compound & functional & remark & predicted Tauc bandgap E$_{g}$ [eV] \\
\hline
amorphous Ca67Si29Ge4 oxide & ML-r2SCAN with HSE06's shift & a learned potential made the glass; this method failed a lab check & 5.45 \\
AlGeSe glass (atomic ratio Al:Ge:Se = 17:38:45) & ML-r2SCAN with HSE06's shift & a learned potential made the glass; this method failed a lab check & 1.08 \\
amorphous Zn48Si38Ta14 oxide & ML-r2SCAN with HSE06's shift & a learned potential made the glass; this method failed a lab check & 4.62 \\
Si–Sr–La–O–N glass (25.7 at.% Si, 12 at.% Sr, 6.6 at.% La, 20.6 at.% O and 35.1 at.% N) & ML-r2SCAN with HSE06's shift & a learned potential made the glass; this method failed a lab check & 3.98 \\
Ti$_{22.7}$La$_{12.8}$O$_{64.5}$ glass & ML-r2SCAN with HSE06's shift & a learned potential made the glass; this method failed a lab check & 4.35 \\
Zr$_{17.9}$Ta$_{11.9}$Hf$_{1.6}$O$_{68.7}$ glass & ML-r2SCAN with HSE06's shift & a learned potential made the glass; this method failed a lab check & 4.84 \\
Si$_{18.3}$Hf$_{15}$O$_{66.7}$ glass & ML-r2SCAN with HSE06's shift & a learned potential made the glass; this method failed a lab check & 6.06 \\
InGeSe glass (atomic ratio In:Ge:Se = 35:32:33) & ML-r2SCAN with HSE06's shift & a learned potential made the glass; this method failed a lab check & 0.35 \\
Y–Hf–O–N glass (27 at.% Y, 15.8 at.% Hf, 27.5 at.% O and 29.8 at.% N) & ML-r2SCAN with HSE06's shift & a learned potential made the glass; this method failed a lab check & 3.14 \\
amorphous Te46Ta14Se40 & ML-r2SCAN with HSE06's shift & a learned potential made the glass; this method failed a lab check & 0.92 \\
Si–Al–O–N glass (24.8 at.% Si, 12.2 at.% Al, 53.6 at.% O and 9.5 at.% N) & ML-r2SCAN with HSE06's shift & a learned potential made the glass; this method failed a lab check & 5.97 \\
amorphous Ta71Al15Hf14 oxide & ML-r2SCAN with HSE06's shift & a learned potential made the glass; this method failed a lab check & 4.77 \\